Output of a DFT surrogate for known or invented materials:

When a CaCd$_{2}$Sb$_{2}$ (0001)/Al$_{2}$TiO$_{5}$ (010) stack is calculated with ML-r²SCAN+rVV10 with HSE06 band edges, the valence band offset E$_{v}$(CaCd$_{2}$Sb$_{2}$) − E$_{v}$(Al$_{2}$TiO$_{5}$) is 4.43 eV.

When C2/c LuNbO4(22-1) on P63/mmc MoTe2(0001), fit 2 is calculated with ML-r²SCAN+rVV10 with HSE06 band edges, the valence band offset E$_{v}$(LuNbO$_{4}$) − E$_{v}$(MoTe$_{2}$) is -2.88 eV.

We ran ML-r²SCAN+rVV10 with HSE06 band edges on a NaI (110)/BaZrO$_{3}$ (100) stack and found that its valence band offset E$_{v}$(NaI) − E$_{v}$(BaZrO$_{3}$) is 1.40 eV.

When R-3m Al4C3(0001) on R-3 Zn2SiO4(21-31) is calculated with ML-r²SCAN+rVV10 with HSE06 band edges, the valence band offset E$_{v}$(Al$_{4}$C$_{3}$) − E$_{v}$(Zn$_{2}$SiO$_{4}$) is 2.90 eV.

When P63/mmc BaAgSb(10-12) on Cmc21 Al4CO4(110) is calculated with ML-r²SCAN+rVV10 with HSE06 band edges, the valence band offset E$_{v}$(BaAgSb) − E$_{v}$(Al$_{4}$CO$_{4}$) is 3.25 eV.

We ran ML-r²SCAN+rVV10 with HSE06 band edges on a NiFe$_{2}$O$_{4}$ (100) [spinel (110)]/CuInS$_{2}$ (110) stack and found that its valence band offset E$_{v}$(NiFe$_{2}$O$_{4}$) − E$_{v}$(CuInS$_{2}$) is -0.85 eV.

We ran ML-r²SCAN+rVV10 with HSE06 band edges on GdAlO3 (100)/Cs2PtCl6 (110), coincidence cell 2 (remark: 4f levels left out) and found that its valence band offset E$_{v}$(GdAlO$_{3}$) − E$_{v}$(Cs$_{2}$PtCl$_{6}$) is 0.61 eV.

When Fm-3m NaH(100) on I-4 Cu2ZnSnS4(100) is calculated with ML-r²SCAN+rVV10 with HSE06 band edges, the valence band offset E$_{v}$(NaH) − E$_{v}$(Cu$_{2}$ZnSnS$_{4}$) is 0.79 eV.

We ran ML-r²SCAN+rVV10 with HSE06 band edges on an YPO$_{4}$ (110)/RbYS$_{2}$ (10$\bar{1}$4) stack and found that its valence band offset E$_{v}$(YPO$_{4}$) − E$_{v}$(RbYS$_{2}$) is -3.01 eV.

When Pnma SrZnO2(001) on Cmc21 Si2N2O(010), fit 4 is calculated with ML-r²SCAN+rVV10 with HSE06 band edges, the valence band offset E$_{v}$(SrZnO$_{2}$) − E$_{v}$(Si$_{2}$N$_{2}$O) is -0.30 eV.

We ran ML-r²SCAN+rVV10 with HSE06 band edges on a Ba$_{2}$PbO$_{4}$ (001)/BaSe$_{3}$ (001) stack and found that its valence band offset E$_{v}$(Ba$_{2}$PbO$_{4}$) − E$_{v}$(BaSe$_{3}$) is 0.01 eV.

We ran ML-r²SCAN+rVV10 with HSE06 band edges on a SiO$_{2}$ (001) (P4$_{1}$2$_{1}$2)/CaSb$_{2}$O$_{6}$ (10$\bar{1}$2) stack and found that its valence band offset E$_{v}$(SiO$_{2}$) − E$_{v}$(CaSb$_{2}$O$_{6}$) is 0.06 eV.